Approximate values from a learned model for known or invented materials:

ML-r2SCAN predicts that Pb$_2$PtO$_6$ (P4$_2$/mnm, tetragonal) has a predicted bandgap energy of 0.0 eV.

ML-r2SCAN gives Ag$_{16}$As$_4$Se$_9$S$_3$ (Cc, monoclinic) a predicted bandgap energy of 0.5 eV.